A fitted model's guesses for real and hypothetical materials:

- SnFe₈Hf₃ [R3m, rhombohedral]: ML-r2SCAN ħω_p 2.32 eV